Estimated by a model fitted to DFT

| Compound | Functional | Remark | Work of separation [J/m²] |
|---|---|---|---|
| Fd-3m YNi2(111) on P-3m1 Sc2C(0001) | ML-r2SCAN+rVV10 | - | 2.4 |
| Ni(111)/YVO4(110) stack | ML-r2SCAN+rVV10 | this method failed a lab check: a work of adhesion's change between two substrates | 1.2 |
| cubic YZn(110) on tetragonal Sr3SiO5(110) | ML-r2SCAN+rVV10 | this method failed a lab check: work of separation | 1.3 |
| orthorhombic BaB2Se6(001) on cubic Si(111) | ML-r2SCAN+rVV10 | - | 1.2 |